Approximate values from a learned model for real and hypothetical materials

ML-DFT (r2SCAN) run on orthorhombic Mg2SrS3 (space group Fdd2) finished: average lattice thermal conductivity κL at 300 K without isotope scattering (Boltzmann transport equation, r2SCAN) = 2.4 W/m-K
ML-r²SCAN+rVV10 run on triclinic Cs9ZnAg7Se9 (space group P1), at a temperature of 300 K finished: lattice thermal conductivity κl in the absence of isotopic disorder = 0.26 W/m-K
ML-r²SCAN+U run on triclinic YbFe22As7O45 (space group P-1), at a temperature of 300 K finished: lattice thermal conductivity κl in the absence of isotopic disorder = 4 W/m-K
ML-DFT (r2SCAN) run on rhombohedral AcGa3(BO3)4 (space group R32), at a temperature of 300 K finished: lattice thermal conductivity κl in the absence of isotopic disorder = 5 W/m-K
ML-DFT (r2SCAN) run on tetragonal LaSm2B3N6 (space group I4/mmm) finished: average lattice thermal conductivity κL at 300 K without isotope scattering (Boltzmann transport equation, r2SCAN) = 5 W/m-K
ML-DFT (r2SCAN) run on rhombohedral BaHf(BO3)2 (space group R-3), at a temperature of 300 K finished: lattice thermal conductivity κl in the absence of isotopic disorder = 2.4 W/m-K
ML-DFT (r2SCAN) run on Pb2WSe5 (space group C2/c), at 300 K finished: lattice thermal conductivity κl in the absence of isotopic disorder = 0.5 W/m-K
ML-DFT (r2SCAN) run on orthorhombic CuAlSnS4 (space group Imma), at a temperature of 300 K finished: lattice thermal conductivity κl in the absence of isotopic disorder = 6 W/m-K
ML-r²SCAN+rVV10 run on MgNiGe2P4 (space group I-4) finished: average lattice thermal conductivity κL at 300 K without isotope scattering (Boltzmann transport equation, r2SCAN) = 17 W/m-K
ML-r²SCAN+U run on NiGeO3 (space group C2/c), at 300 K finished: lattice thermal conductivity κl in the absence of isotopic disorder = 13 W/m-K
ML-r²SCAN+U+rVV10 run on K2UI2Br4 (space group C2/m), at 300 K finished: lattice thermal conductivity κl in the absence of isotopic disorder = 0.4 W/m-K
ML-DFT (r2SCAN) run on tetragonal Hf3GeO8 (space group I-42m) finished: average lattice thermal conductivity κL at 300 K without isotope scattering (Boltzmann transport equation, r2SCAN) = 4 W/m-K